Task: estimate the ML-DFT (r2SCAN) result for orthorhombic Sr5LuCu3Sb2Se2S11 (Cmcm, #63).
Answer: average linear thermal expansivity at T = 300 K 16.9 ppm/°C